Formula	Symmetry	Functional	Result
In4LaRbI8	P1	ML-r2SCAN+rVV10 shifted to the HSE06 gap	νd 8.6
NpY3K4S8	R-3m	ML-r2SCAN+rVV10 shifted to the HSE06 gap	threshold energy for direct absorption of 10 per micrometer 2.83 eV